Estimates for ideal, clean interfaces

compound & functional & W_sep [J m⁻²] \\
\hline
bcc V (100)/tetragonal Ti5Si4 (101) stack & ML-predicted r²SCAN+rVV10 & 4.2 \\